Machine-learning estimates, not calculations

According to ML-predicted HSE06, the complex formed by Zn at the W position and F at the S position (Zn_W–F_S) in 2H-WS2 (remark: shallow levels aren't counted) has a (−/2−) charge transition level above the VBM of 0.86 eV.
According to estimated HSE06, the complex formed by F at the O position and As at the O position (F_O–As_O) in sinoite (Si2N2O) (remark: shallow levels aren't counted) has a (2+/+) charge transition level above the VBM of 0.59 eV.
According to surrogate HSE06, F on C's site next to interstitial Fe in 4H-SiC [P63mc] (remark: shallow levels aren't counted) has a (+/0) charge transition level above the VBM of 2.3 eV.
According to ML-HSE06, the complex formed by Co at an interstitial site and Al at the Zr position (Co_i–Al_Zr) in m-ZrO2 (remark: shallow levels aren't counted) has a (+/0) charge transition level above the VBM of 3.08 eV.
According to ML-predicted HSE06, the complex formed by Zn at the Ti position and La at the Ti position (Zn_Ti–La_Ti) in antiferrodistortive TiSrO3 (remark: shallow levels aren't counted) has a (−/3−) charge transition level above the VBM of 0.99 eV.
According to surrogate HSE06, B on Zn's site next to interstitial H in zinc-blende ZnS [F-43m] (remark: shallow levels aren't counted) has a (2+/0) charge transition level above the VBM of 1.48 eV.
According to ML-predicted HSE06, Br on O's site next to S on O's site in monoclinic HfO2 [P21/c] (remark: shallow levels aren't counted) has a (5+/3+) charge transition level above the VBM of 1.31 eV.
At the surrogate HSE06 level, the complex formed by interstitial O and Mg at the Si position (O_i–Mg_Si) in α-quartz SiO2 [P3221] (remark: shallow levels aren't counted) shows a (−/2−) charge transition level above the VBM of 4.4 eV.
According to ML-predicted HSE06, the complex formed by Mg at the Al position and Mg at the Al position (Mg_Al–Mg_Al) in alpha-Al2O3 (remark: shallow levels aren't counted) has a (−/2−) charge transition level above the VBM of 1.44 eV.
At the ML-HSE06 level, the complex formed by vanadium at an interstitial site and C at the Ce position in ceria (CeO2) (remark: shallow levels aren't counted) shows a (3+/2+) charge transition level above the VBM of 2.28 eV.
At the estimated HSE06 level, the complex formed by K at an interstitial site and Sn at the Mg position (K_i–Sn_Mg) in MgO (remark: shallow levels aren't counted) shows a (3+/+) charge transition level above the VBM of 4.05 eV.
According to surrogate HSE06, the complex formed by interstitial Zn and an O monovacancy (Zn_i–V_O) in ZnO (remark: shallow levels aren't counted) has a (4+/2+) charge transition level above the VBM of 0.42 eV.
At the ML-predicted HSE06 level, the complex formed by a Si monovacancy and Sn at the Ge position (V_Si–Sn_Ge) in zinc-blende SiGe [F-43m] (compositionally ordered alloy) (remark: shallow levels aren't counted) shows a (0/−) charge transition level above the VBM of 0.44 eV.
According to estimated HSE06, the complex formed by Cr at an interstitial site and Hf at the Ga position (Cr_i–Hf_Ga) in β-Ga2O3 [C2/m] (remark: shallow levels aren't counted) has a (2+/+) charge transition level above the VBM of 3.28 eV.
According to ML-predicted HSE06, the complex formed by a Hf monovacancy and Y at the Zr position (V_Hf–Y_Zr) in ZrHfO4 [Pc] (compositionally ordered alloy) (remark: shallow levels aren't counted) has a (3−/5−) charge transition level above the VBM of 2.17 eV.
At the surrogate HSE06 level, Cu on Ga's site next to Fe on Ga's site in zinc-blende GaAs [F-43m] (remark: shallow levels aren't counted) shows a (−/2−) charge transition level above the VBM of 0.66 eV.
According to ML-HSE06, the complex formed by Na at an interstitial site and Cu at an interstitial site (Na_i–Cu_i) in Si (remark: shallow levels aren't counted) has a (2+/+) charge transition level above the VBM of 0.63 eV.
At the estimated HSE06 level, the complex formed by vanadium at an interstitial site and Re at the B position in c-BN (remark: shallow levels aren't counted) shows a (3+/2+) charge transition level above the VBM of 1.86 eV.
At the estimated HSE06 level, Na on W's site next to Sr on W's site in 2H-WSe2 [P63/mmc] (remark: shallow levels aren't counted) shows a (−/2−) charge transition level above the VBM of 1.1 eV.
At the ML-estimated HSE06 level, the complex formed by Na at an interstitial site and Zr at the Si position (Na_i–Zr_Si) in β-Si3N4 (remark: shallow levels aren't counted) shows a (0/−) charge transition level above the VBM of 4.15 eV.
According to ML-estimated HSE06, the complex formed by an In substitutional and an Al substitutional (In_Ge–Al_Ge) in Ge (remark: shallow levels aren't counted) has a (0/−) charge transition level above the VBM of 0.15 eV.
At the ML-HSE06 level, Mn on Al's site next to Zr on Al's site in wurtzite AlN [P63mc] (remark: shallow levels aren't counted) shows a (3+/2+) charge transition level above the VBM of 0.03 eV.
At the surrogate HSE06 level, the complex formed by Mg at the Ga position and Ba at the In position (Mg_Ga–Ba_In) in ZnGaInO4 [P2/m] (compositionally ordered alloy) (remark: shallow levels aren't counted) shows a (−/2−) charge transition level above the VBM of 1.22 eV.
At the surrogate HSE06 level, the complex formed by H at an interstitial site and Cu at an interstitial site (H_i–Cu_i) in α-quartz GeO2 [P3121] (remark: shallow levels aren't counted) shows a (2+/0) charge transition level above the VBM of 3.32 eV.
At the ML-HSE06 level, the complex formed by Mo at the Y position and Al at the Y position (Mo_Y–Al_Y) in cubic Y2O3 (remark: shallow levels aren't counted) shows a (−/2−) charge transition level above the VBM of 5.28 eV.
According to ML-HSE06, the complex formed by Mo at the Sn position and Ca at the Sn position (Mo_Sn–Ca_Sn) in rutile SnO2 (remark: shallow levels aren't counted) has a (2+/+) charge transition level above the VBM of 0.07 eV.
According to ML-predicted HSE06, the complex formed by Be at an interstitial site and Cl at the O position (Be_i–Cl_O) in C-type Sc2O3 (remark: shallow levels aren't counted) has a (3+/+) charge transition level above the VBM of 4.35 eV.
At the ML-estimated HSE06 level, the complex formed by Sr at the Sn position and La at the Sn position (Sr_Sn–La_Sn) in alpha-SnO [P4/nmm] (remark: shallow levels aren't counted) shows a (+/−) charge transition level above the VBM of 0.41 eV.
According to estimated HSE06, the complex formed by Cl at an interstitial site and Hf at the Ga position (Cl_i–Hf_Ga) in GaN (remark: shallow levels aren't counted) has a (+/0) charge transition level above the VBM of 2.05 eV.
According to ML-HSE06, C on O's site next to C on Ti's site in anatase TiO2 [I41/amd] (remark: shallow levels aren't counted) has a (+/0) charge transition level above the VBM of 3.51 eV.